- Ca3V20Cd2O45 (R-3): ML-r2SCAN+U largest magnetic moment from the spin density integrated over an atomic sphere 1.0 μB
- MgMn2Re2(PO4)4 (P1): ML-r2SCAN+U largest magnetic moment from the spin density integrated over an atomic sphere 4.3 μB
- AgFeRh4Zn2 (P4/mmm): ML-r²SCAN largest magnetic moment from the spin density integrated over an atomic sphere 3.4 μB
- Co4Rh5Zn (P4/mmm): ML-r²SCAN largest magnetic moment from the spin density integrated over an atomic sphere 2.3 μB